Estimates for ideal, clean interfaces

Calculations on an Ir(001) coating on Ti-terminated Ti3AlC2(0001) (312 MAX structure) with estimated r2SCAN+rVV10 (remark: this method has passed no lab check, and failed one on pairs that react) yield an interfacial work of separation of 6.8 J/m2.
Calculations on P63/mmc CrSb(10-10) on I4/m Nb5Se4(110) with estimated r2SCAN+rVV10 yield an interfacial work of separation of 0.9 J/m2.
Calculations on Im-3m V(111) on Pm-3m YbHg(110) with estimated r2SCAN+rVV10 yield an interfacial work of separation of 2.7 J/m2.
With estimated r2SCAN+rVV10, we obtain for the hexagonal K3P(10-10)/tetragonal Ba3SiO5(110) interface an interfacial work of separation of 0.9 J/m2.